According to ML-r2SCAN+rVV10, a-P22.2La12O50.7N15.1 (remark: a learned potential made the glass) has a Young's modulus of 73 GPa. At the ML-r2SCAN+rVV10 level, a-(La0.37Al0.33Lu0.3)2O3 (remark: a learned potential made the glass) shows a Young's modulus of 98 GPa. At the ML-r2SCAN+rVV10 level, Mg7C3 metallic glass (ρ = 2.223 g/cm³) (remark: a learned potential made the glass) shows a Young's modulus of 68 GPa. According to ML-r2SCAN+rVV10, a-SbS9 (remark: a learned potential made the glass) has a Young's modulus of 11.4 GPa. According to ML-r2SCAN+rVV10, amorphous In23Si17Co26Te34 (remark: a learned potential made the glass) has a Young's modulus of 45.3 GPa. According to ML-r2SCAN+rVV10, amorphous Sb37As8Se55 (remark: a learned potential made the glass) has a Young's modulus of 19.1 GPa. At the ML-r2SCAN+rVV10 level, amorphous Co61Bi33Sn6 oxide (remark: a learned potential made the glass) shows a Young's modulus of 68 GPa. At the ML-r2SCAN+rVV10 level, amorphous Sb14Se86 (remark: a learned potential made the glass) shows a Young's modulus of 14.0 GPa.